Estimates, from a fitted model

# ML-estimated bulk modulus [gigapascals]; ML-estimated formation enthalpy [eV per atom]; ML-estimated Debye temperature [K]; ML-estimated atomic volume Ω [Å³/atom]; ML-estimated highest phonon frequency [meV]
CdLi₃O₂, 76 -1.7 500 10.41 62.2
Ba(OsP3)4, 180 -0.63 480 15.94 64.2
Pr(Sb3Co)4, 90 -0.27 300 22.5 31.3
FeSi₃, 150 -0.24 660 13.07 59.4
cubic Yb₂Mn₂Se₇ [Fd-3m, No. 227], 55 -1.2 200 23.6 29.2
Ba₃As, 16 -0.73 120 46.7 14.1
orthorhombic Ba₂CuSe₂Br₂O₆ [Pnnm, No. 58], 35 -1.8 220 19.88 106
Sm₂Ta₃Ge₄, 130 -0.68 290 19.30 33.5
SrSmBr₅, 26 -2.3 170 30.8 22.0
Ca2ZrSiO6, 170 -3.5 660 11.45 111
LaTaTe₄, 41 -0.9 160 30.7 24.9
Gd2Fe2O, 80 -1.1 270 17.70 48.2
orthorhombic Al₀.₉₉Lu₀.₀₁HO₂ [Pnma, No. 62], 150 -2.6 950 7.35 257
CePrVTe₂O₁₀, 90 -2.5 340 14.64 108
Se₅Si₃, 17 -0.54 170 27.2 66.5
Nb2BAs, 200 -0.77 520 14.40 71.4
Hf2MnW, 160 -0.10 270 17.73 30.7
cubic In₂.₅₃Sb₄.₄₇Mo₃ [Im-3m, No. 229], 70 -0.09 240 23.3 31.9
CoTiFeH, 170 -0.33 490 10.07 110
Ba₃Mn₃Co₂Sb₆P₂, 55 -0.66 250 24.7 38.5
WI₃, 16 -0.21 110 34.8 26.1
TmZn₀.₉₈Ga₀.₀₂, 71 -0.44 260 21.7 19.1
TlSc(GeS₃)₂, 33 -0.9 240 23.9 57.3
Be₂FeBr₆, 16 -1.1 160 26.0 65.7
cubic Fe₁.₃₃Mg₀.₆₇SiO₄ [Fd-3m, No. 227], 190 -2.6 660 9.82 111
AlNiB₂F₁₁, 34 -3.0 440 11.44 134
CeCu2Sn2, 79 -0.46 250 20.9 27.3
SrHO2, 39 -2.1 300 13.05 388
Ir₀.₂₇Ru₀.₇₃, 320 -0.04 500 13.67 29.9
YSrSi4P7, 67 -0.65 410 20.4 65.1
trigonal ZrMnSb₂ [P-3m1, No. 164], 55 -0.57 250 23.1 26.2
La1.66Sr0.34NiO4, 130 -2.9 400 13.15 89.5